Calculated results with some random noise added

formula & case & theory & remark & migration barrier (in all three dimensions) [eV] \\
\hline
GaSb (gallium antimonide) & hafnium interstitial migration, charge state +1, unpaired electrons: 3 & approximate DFT-r2SCAN & If the spin changes on the way, to 1 unpaired electrons, the barrier in r2SCAN could be as low as 1.19 eV & 1.87 \\